Ba2NiZn (P-4m2) by ML-r²SCAN, from the Fermi surface → average plasma frequency 2.58 eV
ZnTi₃C₂ MAX phase by ML-r²SCAN → resistivity ρ at 300 K 34.5 μΩ·cm